A fitted model's guesses for possibly hypothetical materials (not calculations):

Calculations on NaTiO(BO3) (space group Pnma) with ML-r²SCAN yield a static dielectric constant of 19.0.
Calculations on RbCaBr3 (space group Pnma) with ML-r²SCAN and r²SCAN+rVV10 yield a static dielectric constant of 6.51.
With ML-r²SCAN, we obtain for NaBa4Sc2B8O18Cl3 (space group P42nm) a static dielectric constant of 9.1.
With ML-r²SCAN+U and HSE06, we obtain for ZnMnGaO4 (space group C2/c) a static dielectric constant of 11.0.
With ML-r²SCAN+U, with HSE06's ε∞, we obtain for TiTa2O7 (space group Pnma) a static dielectric constant of 45.7.
Calculations on Cs3N4H3 (space group Cmc21) with ML-HSEsol yield a static dielectric constant of 8.4.
With ML-r²SCAN and HSE06, we obtain for MgZr(BO3)2 (space group R-3m) a static dielectric constant of 11.5.
Calculations on RhF2 (space group P21/c) with ML-r²SCAN and HSE06 yield a static dielectric constant of 5.67.